Within ML-r2SCAN+rVV10, CaIn2TeBi2 (Pmc2_1) is found to have an estimated energy band gap of 0.00 eV.
Pr2NiPtO6 (praseodymium nickel platinum oxide) (P-1) was studied in ML-r2SCAN+U (remark: without LO-TO splitting), where its maximum zone-center phonon frequency (no LO-TO splitting) equals 664 cm^-1.
BaMgGe2O6 (C2/c) (300 K) was studied in ML-r²SCAN, where its isotopically pure κ_ph equals 4.1 W m-1 K-1.
Within ML-r²SCAN, V3Ga in contact with a-Al2O3 (remark: a learned potential made the glass) is found to have a rigid work of separation of 1.54 J m-2.
Y6Hf2NbSi2Ge3 (P4/mmm) was studied in ML-r²SCAN, where its formation energy per atom equals -0.75 eV per atom.
Mg5SnBi2N3 (magnesium tin bismuth nitride) (P2/c) was studied in ML-r2SCAN+rVV10, where its formation energy per atom equals -0.59 eV per atom.
RaGaH5 (radium gallium hydride) (P2_1) was studied in ML-r²SCAN, where its electronic dielectric constant equals 3.61.
Within ML-r2SCAN with HSE06's shift, a-Zr-Sc-Hf-Ta-O (cation ratio Zr:Sc:Hf:Ta = 45:26:20:9) (remark: a learned potential made the glass; this method failed a lab check) is found to have an estimated Tauc band gap of 5.06 eV.